1. a-Si0.7Ta0.3O2.15/1L WSe2 gate stack: ML-r2SCAN with hybrid band edges (remark: a learned potential made the glass; this method failed a lab check) electron barrier 1.0 eV
2. triclinic Ca5Al2Si3O14 (P1): ML-HSE06 electronic permittivity 2.7
3. orthorhombic Ag2CdBr2Cl2 (Cmmm): ML-r2SCAN+U+rVV10 mean electron mass 0.28 electron masses
4. film of RbCl(110) on TmOI(001): ML-r2SCAN+rVV10 (remark: this method failed a lab check) work of separation 0.2 J/m²
5. cubic CaY3Co(221) (Pm-3m): ML-RPBE adsorption energy of H by RPBE -0.8 eV
6. tetragonal Ta2WBi(001) (P42/nbc): ML-r²SCAN surface energy 0.1 J/m²
7. orthorhombic FrRbS2(110) (Imm2): ML-r2SCAN+rVV10 ionization potential 3.0 eV
8. monoclinic MgPdF4 (P2/c): ML-r2SCAN+U bulk modulus 94 GPa
9. triclinic TiMn2TeSe8 (P1): ML-HSE06 predicted band gap 0.0 eV
10. film of CuGaSe2(101) on Bi2S3(100): ML-r2SCAN+rVV10 (remark: this method failed a lab check) work of separation 0.4 J/m²
11. tetragonal Rb2TcI5Cl (I4mm): ML-r2SCAN+rVV10 energy of formation -1.1 eV per atom
12. orthorhombic K3SbTe4(010) (C222): ML-r2SCAN+rVV10 surface energy 0.3 J/m²
13. monoclinic LaNdC2O7 (P21/c): ML-r²SCAN static permittivity 12
14. Sr2BaAs2 (Ibam): ML-r2SCAN and r2SCAN+rVV10 static permittivity 20
15. KInSnCl6 (P312): ML-HSE06 predicted band gap 3.6 eV
16. tetragonal Ag2InBS4 (I-4), In–B antisite pair, charge: 0: ML-r²SCAN energy to exchange two nearby atoms 1.0 eV